Rough figures, taken from calculations and perturbed at random

approximate r²SCAN predicts that Si migration by the vacancy mechanism in TiN (space group Fm-3m) (rock-salt, on Ti's site, paired with a vacancy of Ti) (remark: The lowest form has the vacancy as far from the guest as the definition allows, so they may repel, and be kept together only by the definition) has a migration barrier for 3D diffusion of 3.84 eV.
approximate r²SCAN gives O diffusing interstitially in zinc-blende ZnS (charge state -2) a migration barrier for 3D diffusion of 1.66 eV.
approximate r²SCAN gives Sb migration by the interstitial mechanism in Sc2O3 (space group Ia-3) (bixbyite, charge +5) (remark: r2SCAN's barrier changed by +0.54 eV from the smaller supercell to the larger, so it may not be converged in the cell's size) a migration barrier for 3D diffusion of 3.06 eV.
approximate r²SCAN predicts that Cl migration by the interstitial mechanism in BN (space group F-43m) (zinc-blende, charge +1) has a migration barrier for 3D diffusion of 2.58 eV.
approximate r²SCAN gives Fe diffusing interstitially in θ-Al$_2$O$_3$ (charge state +1, unpaired electrons: 3) a migration barrier E$_m$ in the [0 1 0] direction of 0.73 eV.
approximate r²SCAN predicts that As diffusing interstitially in diamond-cubic Ge (charge state 0, unpaired electrons: 1) has a migration barrier for 3D diffusion of 0.16 eV.
approximate HSE predicts that Pt diffusing interstitially in monoclinic ZrO$_2$ (charge state +2) has a migration barrier E$_m$ in the [1 0 1] direction of 3.75 eV.
approximate r²SCAN gives Cl diffusing interstitially in rhombohedral LiTaO$_3$ (charge state -1) (remark: In r2SCAN another form that isn't compact lies up to 0.3 eV below the one that the barrier counts from) a migration barrier for 3D diffusion of 0.47 eV.
approximate r²SCAN gives O-vacancy-assisted migration of O-site N in β-Ga$_2$O$_3$ (charge state -1) a migration barrier E$_m$ in the [0 1 0] direction of 4.5 eV.
approximate HSE predicts that Zn diffusing interstitially in tetragonal SrTiO$_3$ (charge state +2) has a migration barrier for 3D diffusion of 0.68 eV.
approximate r²SCAN gives Sb migration by the interstitial mechanism in Y3Al5O12 (space group Ia-3d) (garnet, charge -1) (remark: In r2SCAN a form with the displaced host atom further from the guest, or the host further rearranged, lies up to 0.4 eV below the lowest compact form; The lowest form's or the saddle's largest moves, in the smaller cell and then in HSE06, add up to over 0.8 Å, so HSE06's value is less sure) a migration barrier for 3D diffusion of 0.6 eV.
approximate HSE predicts that K migration by the interstitial mechanism in YOF (space group R-3m) (rhombohedral, charge +1) has a 2D migration barrier in the (0 0 1) plane of 2.82 eV.
approximate r²SCAN predicts that Co-vacancy-assisted migration of Co-site Ti in hcp Co has a migration barrier for 3D diffusion of 0.82 eV.
approximate r²SCAN predicts that Ta diffusing interstitially in bulk 2H-MoS$_2$ (charge state 0, unpaired electrons: 5) (remark: In r2SCAN a form with the displaced host atom further from the guest, or the host further rearranged, lies up to 0.6 eV below the lowest compact form; If the spin changes on the way, to 1 unpaired electrons, the barrier in r2SCAN could be as low as 1.76 eV; If the spin changes on the way, to 3 unpaired electrons, the barrier in r2SCAN could be as low as 1.78 eV) has a 2D migration barrier in the (0 0 1) plane of 1.95 eV.
approximate r²SCAN predicts that S migration by the vacancy mechanism in SnO (space group P4/nmm) (tetragonal, on O's site, paired with a vacancy of O, charge +2) has a 2D migration barrier in the (0 0 1) plane of 0.8 eV.
approximate HSE predicts that Si-vacancy-assisted migration of Si-site Al in 4H-SiC (charge state -1, unpaired electrons: 2) has a 2D migration barrier in the (0 0 1) plane of 5.1 eV.
approximate HSE predicts that B diffusing interstitially in α-quartz GeO$_2$ (charge state +3) (remark: r2SCAN's barrier changed by +0.32 eV from the smaller supercell to the larger, so it may not be converged in the cell's size) has a migration barrier E$_m$ in the [0 0 1] direction of 1.03 eV.
approximate r²SCAN gives W migration by the interstitial mechanism in BAs (space group F-43m) (zinc-blende, charge 0) (remark: In r2SCAN the search met a form with two or more host atoms on other elements' sites, 2.8 eV under the path's top) a migration barrier for 3D diffusion of 3.52 eV.
approximate r²SCAN gives Rh-vacancy-assisted migration of Rh-site In in fcc Rh a migration barrier for 3D diffusion of 2.1 eV.
approximate r²SCAN gives Zr diffusing interstitially in wurtzite BeO (charge state +4) (remark: In r2SCAN a form with the displaced host atom further from the guest, or the host further rearranged, lies up to 0.1 eV below the lowest compact form) a migration barrier for 3D diffusion of 1.88 eV.
approximate r²SCAN gives Br diffusing interstitially in wurtzite ZnO (charge state +1) (remark: In r2SCAN a form with the displaced host atom further from the guest, or the host further rearranged, lies up to 0.2 eV below the lowest compact form) a 2D migration barrier in the (0 0 1) plane of 0.4 eV.
approximate r²SCAN predicts that Cr diffusing interstitially in wurtzite AlN (charge state 0) (remark: At the highest saddle the closed shell isn't the lowest electronic state; If the spin changes on the way, to 4 unpaired electrons, the barrier in r2SCAN could be as low as 1.31 eV; If the spin changes on the way, to 4 unpaired electrons, the barrier in HSE06 could be as low as 1.23 eV; If the spin changes on the way, to 2 unpaired electrons, the barrier in r2SCAN in the smaller cell could be as low as 1.58 eV) has a 2D migration barrier in the (0 0 1) plane of 2.64 eV.
approximate HSE predicts that Li migration by the interstitial mechanism in Si2N2O (space group Cmc21) (orthorhombic, charge +1) has a migration barrier E$_m$ in the [0 0 1] direction of 0.26 eV.
approximate r²SCAN gives Au migration by the interstitial mechanism in Y2O3 (space group Ia-3) (bixbyite, charge +1) a migration barrier for 3D diffusion of 0.87 eV.
approximate HSE gives In-vacancy-assisted migration of In-site Ge in bixbyite In$_2$O$_3$ (charge state -2) a migration barrier for 3D diffusion of 1.85 eV.
approximate r²SCAN predicts that Ag diffusing interstitially in orthorhombic YF$_3$ (charge state 0, unpaired electrons: 1) has a migration barrier E$_m$ in the [0 1 0] direction of 0.04 eV.
approximate r²SCAN gives Na migration by the vacancy mechanism in ZnTe (space group F-43m) (zinc-blende, on Zn's site, paired with a vacancy of Zn, charge -3) (remark: The guest and the vacancy have formal charges of one sign, so they may repel, and be kept together only by the definition; In r2SCAN a form with the empty site further from the guest, or the host further rearranged, lies up to 0.2 eV below the lowest compact form) a migration barrier for 3D diffusion of 1.07 eV.
approximate r²SCAN predicts that Zr diffusing interstitially in anatase TiO$_2$ (charge state +4) has a migration barrier for 3D diffusion of 2.69 eV.
approximate r²SCAN predicts that Zr migration by the vacancy mechanism in SnO2 (space group P42/mnm) (rutile, on Sn's site, paired with a vacancy of Sn, charge -4) has a migration barrier for 3D diffusion of 3.49 eV.
approximate HSE predicts that F diffusing interstitially in zircon-type ZrSiO$_4$ (charge state +1) (remark: At the highest saddle the closed shell isn't the lowest electronic state) has a migration barrier E$_m$ in the [0 1 0] direction of 2.41 eV.
approximate r²SCAN predicts that La-vacancy-assisted migration of La-site Mg in hexagonal La$_2$O$_3$ (charge state -4) (remark: The guest and the vacancy have formal charges of one sign, so they may repel, and be kept together only by the definition) has a 2D migration barrier in the (0 0 1) plane of 1.65 eV.
approximate HSE predicts that He diffusing interstitially in bulk 2H-WSe$_2$ (charge state 0) has a 2D migration barrier in the (0 0 1) plane of 0.77 eV.